A fitted model's guesses for real and hypothetical materials:

Calculations on GeSi₂Te₆ (Ibam) with ML-r²SCAN yield an ε∞ (r2SCAN) of 9.6.
Calculations on Zn₁₅TiO₁₇ (Pmm2) with ML-HSE yield a clamped-ion dielectric permittivity ε(∞) of 3.81.
With ML-r²SCAN, we obtain for ZnNiSi₂O₆ (C2/c) a clamped-ion dielectric permittivity ε(∞) of 3.26.
With ML-PBEsol+U, on the structure from r²SCAN+rVV10, we obtain for Cd3Sb2Te6 (P63/mcm) a clamped-ion dielectric permittivity ε(∞) of 20.5.
With ML-HSE, we obtain for Pb₄Zr₂Ta₂O₁₃ (P1) a clamped-ion dielectric permittivity ε(∞) of 5.26.
With ML-r²SCAN+U and HSE06, we obtain for Cu₂CoGaO₄ (P-3m1) a clamped-ion dielectric permittivity ε(∞) of 6.02.
Calculations on Mg₂CaUO₆ (P2₁/c) with ML-r²SCAN yield a clamped-ion dielectric permittivity ε(∞) of 3.90.
Calculations on Rb₂HgS₂ (I4/mmm) with ML-r²SCAN and r²SCAN+rVV10 yield a clamped-ion dielectric permittivity ε(∞) of 3.36.
Calculations on Ag₂Zn(CO₃)₂ (R-3) with ML-r²SCAN yield a clamped-ion dielectric permittivity ε(∞) of 3.59.
Calculations on NaCaRhH₆ (F-43m) with ML-r²SCAN yield an ε∞ (r2SCAN) of 3.78.
With ML-HSE, we obtain for Mg₄Co₆Sn₅O₂₀ (I4/mmm) a clamped-ion dielectric permittivity ε(∞) of 3.73.
With ML-HSE, we obtain for ordered Zr₀.₇₅Ti₀.₂₅O₂ (Ia-3) a clamped-ion dielectric permittivity ε(∞) of 5.08.